Crystal & Space group & Method & V$_d$ \\
\hline
triclinic B$_{12}$H$_{28}$O$_4$P$_2$Se$_4$ & P$\bar{1}$, no. 2 & ML-r2SCAN+rVV10 shifted to the HSE06 gap & 29.6 \\
orthorhombic C$_{12}$H$_{24}$Pd$_3$ & Fdd2, no. 43 & ML-r2SCAN+rVV10 shifted to the HSE06 gap & 16.2 \\
CaGa2F8 & C2/m & ML-r2SCAN shifted to the HSE06 gap & 97 \\
YSnTaO6 & P-31c & ML-r2SCAN shifted to the HSE06 gap & 38.0 \\
tetragonal HfY$_3$Li$_3$Rb$_6$F$_{22}$ & P$\bar{4}$m2, no. 115 & ML-r2SCAN shifted to the HSE06 gap & 101 \\
triclinic Cu$_3$Ag$_2$Ge$_5$O$_{14}$ & P$\bar{1}$, no. 2 & ML-r2SCAN shifted to the HSE06 gap & 20.8 \\
monoclinic SnK$_3$B$_5$O$_{10}$ & P2$_1$/c, no. 14 & ML-r2SCAN shifted to the HSE06 gap & 37.6 \\
LiCd2GaS4 & I-42m & ML-r2SCAN shifted to the HSE06 gap & 14.8 \\